Estimated by a model fitted to DFT

At the estimated r²SCAN+rVV10 level, Pd(111) in contact with Ti-terminated 211 MAX-structured Ti2SnC(0001) (remark: this method has passed no lab check, and failed one on pairs that react) shows a work of separation W_sep of 5.5 J/m2.

According to estimated r²SCAN+rVV10, a cubic CoSi2(111)/trigonal ZrSe2(0001) junction (remark: this method failed a lab check: work of separation) has a work of separation W_sep of 0.6 J/m2.

According to estimated r²SCAN+rVV10, a monoclinic ZrSe3(001)/tetragonal AcOCl(001) junction has a work of separation W_sep of 0.3 J/m2.

At the estimated r²SCAN+rVV10 level, Pmmn TaNi3(001) on Cmcm YSi(001) shows a work of separation W_sep of 3.3 J/m2.

At the estimated r²SCAN+rVV10 level, a cubic Laves phase YNi2(111)/tetragonal AlInAs2(001) [zincblende (100)] junction (remark: this method failed a lab check: work of separation) shows a work of separation W_sep of 3 J/m2.

According to estimated r²SCAN+rVV10, an α-Ta(110)/orthorhombic Ni3B(010) junction has a work of separation W_sep of 5.4 J/m2.

At the estimated r²SCAN+rVV10 level, I4/mmm Y2BiO2(103) on Im-3m Mo(110) shows a work of separation W_sep of 2.3 J/m2.

According to estimated r²SCAN+rVV10, a trigonal SiTe2(01-11)/cubic ZrC(100) junction has a work of separation W_sep of 1.1 J/m2.